Surrogate-model predictions (not first-principles results)

Crystal, Symmetry, Functional, Remark, Result
Li6Mg2O5, P4_2/mnm, ML-r2SCAN + SOC, -, spin-splitting energy ΔE (VB) 0.00 meV
SbV5O15, P21/m, ML-r2SCAN+rVV10 shifted to the HSE06 gap, -, birefringence value (Δn) at λ = 589 nm 0.214
Ra3NdRu2O9, P6_3/mmc, ML-r2SCAN+U, 4f moments left out, logarithmic derivative of the magnetic moment with respect to volume 0.30
La2SiSe3S2, P1, ML-r²SCAN, -, energy spacing of the two uppermost valence bands 0.178 eV